# Approximate values from a learned model for known or invented materials (not simulated directly)

crystal	space group	case	theory	result
B<sub>4</sub>CKN<sub>3</sub>	Pccn, no. 56	neutral N vacancy defect, N-rich	ML-DFT-r2SCAN	defect formation energy 7.2 eV
Ti<sub>3</sub>Zn<sub>4</sub>RuO<sub>12</sub> (titanium zinc ruthenium oxide)	R-3, no. 148	(0001) slab, from the bulk band edges	ML-DFT-HSE06	ionization energy 6.2 eV